A fitted model's guesses for known or invented materials (not simulated directly).

AuS (C2/m)
functional: ML-r2SCAN+rVV10
phonon free energy at 200 K: 7.2 meV/atom

triclinic SrTiB₂O₆ (P1̄)
functional: ML-r²SCAN
phonon free energy at 200 K: 87.9 meV/atom